These calculated values have been blurred a little, so none is exact.

Approximate DFT-r2SCAN migration barrier for 3D diffusion for chlorine interstitial migration in fluorite-type CaF2 (q=+1): about 0.95 eV.
For a system consisting of SnO (001) [P4/nmm] with a Ca (100) [Fm-3m] overlayer (remark: this method failed a lab check: work of separation), the approximate r²SCAN+rVV10 work of separation W_sep is 0.58 J/m2.
The entry for O on N's site next to S on N's site in BN (F-43m) records the approximate DFT-HSE06 (2+/0) defect level above the top of the valence band as 4.53 eV.
For C on O's site next to interstitial H in bixbyite In2O3 (Ia-3) (remark: the host may rearrange around C_O–H_i(+5); C_O–H_i(+5) may not be converged; the host may rearrange around C_O–H_i(+3)), the (5+/3+) defect level below the bottom of the conduction band expected from approximate DFT-HSE06 is about 1.0 eV.
The approximate DFT-r2SCAN prediction for the grain boundary segregation free energy of the Cu impurity in HCP Co at T = 600 K is about -0.10 eV.
As for Al- or Ga-site Zn at the AlN-on-GaN(0001) interface (2.85×10¹⁴ cm⁻²), the segregation energy from bulk GaN with approximate DFT-HSE06 comes out at about -0.07 eV.
Within approximate DFT-r2SCAN, the diffusion activation energy for vacancy-mediated germanium diffusion on the ruthenium sublattice in Ru comes to about 4.5 eV.
For the complex formed by a boron substitutional and a beryllium substitutional (B_C–Be_C) in cubic diamond (C), the approximate DFT-HSE06 pair binding energy for neutral defects (positive means attraction) is 2.17 eV.
Property: band offset VBM(first layer) − VBM(second layer); system: InAs/Al0.0625Ga0.9375As0.0625Sb0.9375 on GaSb(001); approximate HSE06 + spin-orbit coupling value: -0.5 eV.
